Machine-learning estimates for known or invented materials (not calculations):

formula  space group  functional  result
orthorhombic Y6Mg3Si9Pd4Ru8  Ibam  ML-r2SCAN  DOS(EF) (with SOC) 0.371 per eV per atom
trigonal SnTlSbS  P3m1  ML-r2SCAN+rVV10  effective hole mass parallel to the ab plane 0.50 m₀